Estimated by a model fitted to DFT

compound  theory  remark  interfacial work of separation [J/m^2]
hexagonal SrAg5(10-10) on a tetragonal NbPd3(001) substrate  ML-estimated r²SCAN+rVV10  -  2.59
tetragonal ZrSiSe(001) on a monoclinic Nb2Se3(10-1) substrate  ML-estimated r²SCAN+rVV10  -  0.3
orthorhombic TiSi(001) on an orthorhombic K2S3(100) substrate  ML-estimated r²SCAN+rVV10  this method failed a lab check: work of separation  1.35
Ba(110) coating on O-terminated PdCoO2(0001)  ML-estimated r²SCAN+rVV10  this method has passed no lab check, and failed one on pairs that react  4.37
bcc Na(100) on a cubic BaF2(110) substrate  ML-estimated r²SCAN+rVV10  this method failed a lab check: work of separation  0.45
cubic ScPt3(110) on a rhombohedral Sr2NBr(10-14) substrate  ML-estimated r²SCAN+rVV10  this method failed a lab check: work of separation  2.03
rock-salt TbAs(100) on a cubic HoTe(100) substrate  ML-estimated r²SCAN+rVV10  -  1.39
cubic HfN(100) on a chalcopyrite MgGeAs2(110) substrate  ML-estimated r²SCAN+rVV10  this method failed a lab check: work of separation  1.6
Mo(110) coating on CeO2(110)  ML-estimated r²SCAN+rVV10  this method failed a lab check: a work of adhesion's change between two substrates  2.27
C2/m NbAs2(10-1) on R-3m NaInS2(10-14)  ML-estimated r²SCAN+rVV10  this method failed a lab check: work of separation  0.44
cubic YbHg(111) on a hexagonal WSe2(0001) substrate  ML-estimated r²SCAN+rVV10  this method failed a lab check: work of separation  0.97
SnSe(100) (Pnma) on a trigonal SnSe2(0001) substrate  ML-estimated r²SCAN+rVV10  -  0.33
orthorhombic PdSi(011) on a cubic CaO(100) substrate  ML-estimated r²SCAN+rVV10  this method failed a lab check: work of separation  1.42
hexagonal Ti5Si3(10-10) on a rock-salt HoS(100) substrate  ML-estimated r²SCAN+rVV10  -  2.3
tetragonal CuInSe2(110) on a cubic Tl2PtCl6(100) substrate  ML-estimated r²SCAN+rVV10  -  0.26
orthorhombic CuTe(001) on a L12 ScRh3(100) substrate  ML-estimated r²SCAN+rVV10  -  2.22
Ni(111) coating on TaC(110)  ML-estimated r²SCAN+rVV10  this method has passed no lab check, and failed one on pairs that react  4.65
body-centered tetragonal In(101) on an orthorhombic LaScO3(001) substrate  ML-estimated r²SCAN+rVV10  this method failed a lab check: work of separation  0.8
Im-3m W(100) on Cmcm Fe3Al2Si4(010)  ML-estimated r²SCAN+rVV10  -  4.84
trigonal NiTe2(0001) on a rock-salt LaBi(100) substrate  ML-estimated r²SCAN+rVV10  -  0.85
cubic KCl(110) on a tetragonal LuVO4(100) substrate  ML-estimated r²SCAN+rVV10  -  0.65
Fm-3m ScSe(100) on I4/mmm ZrAl3(001)  ML-estimated r²SCAN+rVV10  -  2.09
β-Mn-type Mo3Al2C(100) on a cubic Tl2PtCl6(100) substrate  ML-estimated r²SCAN+rVV10  this method failed a lab check: work of separation  0.96
C2/c Cu6Sn5(100) on P213 PdGa(100)  ML-estimated r²SCAN+rVV10  -  1.91